Estimates, from a fitted model

Each compound, then its ML-estimated incompressibility [GPa]
Mg₅P₆H₂₂N₂O₂₂ is 33.6
Sn₂Nd₂S₇ (Fd3̄m) is 76
Ba₀.₇Mg₀.₃Te₀.₉₂ is 32.3
Ru₂KAs₂ (I4/mmm) is 43.7
SnFeCr is 103
CdCo₂Nb₂P₆O₂₄ is 70
Zn₄Sc₂CN₆ (P2₁/c) is 123
Al₀.₉₉₅Ga₀.₀₀₅HO₂ is 154
Ge₀.₀₈TeSn₀.₉₂ is 37.6
Bi₂Te₁.₄F₀.₃₅Se₁.₁₉ (R3̄m) is 40.6
Ho₆Se₅S (C2/m) is 88
Ru₂LuB₂C is 227
Ba₂Te₂IrO₈ is 54
RhZnSc₂ is 108
CrY₂AsO₈ is 149
La₅Ti₅S₀.₁₇₀₅O₁₆.₈₇₉₅ is 146